{"compound": "Sb (0001) bonded to TiB (210)", "method": "ML-r2SCAN+rVV10", "remark": "this method failed a lab check", "separation work [J m⁻²]": 1.5}